Machine-learning estimates, not calculations

I4/mmm Hf3Te2(001) on I41/amd MoB(001) was studied in surrogate r2SCAN+rVV10, where its ideal work of separation (W_sep) equals 0.7 J/m^2.
perovskite yttrium scandate (100) with a tetragonal K₂HgO₂ (001) overlayer was studied in surrogate r2SCAN+rVV10, where its ideal work of separation (W_sep) equals 0.4 J/m^2.
bcc sodium (110) with a titanium disilicide (001) (Fddd) overlayer was studied in surrogate r2SCAN+rVV10, where its ideal work of separation (W_sep) equals 1 J/m^2.
Within surrogate r2SCAN+rVV10, P6/mmm ThIr5(10-10) on P63/mmc Zr(10-10) is found to have an ideal work of separation (W_sep) of 6 J/m^2.
Within surrogate r2SCAN+rVV10, rutile cobalt(II) fluoride (110) with a rhombohedral barium hexafluorostannate (11-20) overlayer is found to have an ideal work of separation (W_sep) of 0.9 J/m^2.
hexagonal terbium (10-10) with a tetragonal yttrium disilicide (001) overlayer was studied in surrogate r2SCAN+rVV10, where its ideal work of separation (W_sep) equals 2.7 J/m^2.
Within surrogate r2SCAN+rVV10, fcc rhodium (111) with a hexagonal carbon (0001) overlayer is found to have an ideal work of separation (W_sep) of 0.7 J/m^2.
tetragonal AlInP₂ (001) [zincblende (100)] with a L12 NbRh₃ (100) overlayer was studied in surrogate r2SCAN+rVV10 (remark: this method failed a lab check: work of separation), where its ideal work of separation (W_sep) equals 3.1 J/m^2.
Within surrogate r2SCAN+rVV10, cubic TiIr₃ (100) with a cubic ytterbium (111) overlayer is found to have an ideal work of separation (W_sep) of 3.3 J/m^2.
stannite Cu₂CdGeTe₄ (110) with a cubic scandium antimonide (100) overlayer was studied in surrogate r2SCAN+rVV10 (remark: this method failed a lab check: work of separation), where its ideal work of separation (W_sep) equals 0.7 J/m^2.
cubic ScNiSb (110) with a cubic barium stannate (100) overlayer was studied in surrogate r2SCAN+rVV10, where its ideal work of separation (W_sep) equals 2.5 J/m^2.
Cmc21 BaMgF4(010) on Pnma CaSnO3(010) was studied in surrogate r2SCAN+rVV10, where its ideal work of separation (W_sep) equals 0.8 J/m^2.
Within surrogate r2SCAN+rVV10, bcc molybdenum (110) with a trigonal dititanium oxide (01-11) overlayer is found to have an ideal work of separation (W_sep) of 3.9 J/m^2.
Within surrogate r2SCAN+rVV10, the interface between vanadium (110) and lithium chloride (110) (rock salt type) (remark: this method failed a lab check: a work of adhesion's change between two substrates) is found to have a separation work of 0.8 J/m^2.
Within surrogate r2SCAN+rVV10, trigonal aluminum phosphate (10-10) with a hexagonal aluminum nitride (11-20) overlayer is found to have an ideal work of separation (W_sep) of 1.2 J/m^2.
Within surrogate r2SCAN+rVV10, the interface between Al₃Sc (111) and tungsten disilicide (110) (molybdenum disilicide type) (remark: this method has passed no lab check, and failed one on pairs that react) is found to have a separation work of 3 J/m^2.